Source of all values: a machine-learned model estimating the named method's output, not calculations or measurements. Some random noise has been added.

Here the interstitial-to-cluster binding energy for the complex formed when one B atom in an interstitial position joins the S4V complex in diamond-cubic Ge (Fd-3m) (remark: all defects neutral) is given by surrogate hybrid DFT (HSE06) as 3.93 eV.
The predicted binding energy (positive if they attract) (between neutral defects) for Sn on Si's site next to interstitial Sc in diamond cubic Si (Fd-3m), using surrogate hybrid DFT (HSE06), is about 0.40 eV.
Turning to Nb on Ga's site next to interstitial Fe in β-Ga2O3 (C2/m), the surrogate hybrid DFT (HSE06) binding energy (positive if they attract) (between neutral defects) amounts to -0.15 eV.
As for the carbon–lithium complex (C_O–Li_i) in anatase (titanium dioxide), the binding energy Eb (neutral defects, energy released on pairing) with surrogate hybrid DFT (HSE06) comes out at about 2.92 eV.
For the B$_\text{i}$–C$_\text{Ge}$ complex in zinc-blende SiGe (modeled as an ordered alloy), the surrogate hybrid DFT (HSE06) E$_{bind}$ (neutral pair from neutral constituents, energy released on pairing) is 2.6 eV.
